# Approximate values from a learned model for possibly hypothetical materials

We ran ML-DFT (r2SCAN) on LuSiO3 in P-31m and found that its bulk modulus K is 152 GPa. We ran ML-HSE06 + SOC on the interface of CdS with In0.3125Ga0.6875As0.25Sb0.75 on InP(001) (remark: this method failed a lab check) and found that its barrier height for holes going from the first layer to the second layer is -2.07 eV. When Sb54Ge25Se21 glass is calculated with ML-r²SCAN with HSE06's shift (remark: a learned potential made the glass; this method failed a lab check), the predicted Tauc band gap is 0.27 eV. We ran ML-r²SCAN+rVV10 on monolayer BiOBr on MoSi2(110) and found that its energy per unit area to separate the interface into unrelaxed slabs is 0.51 J/m2.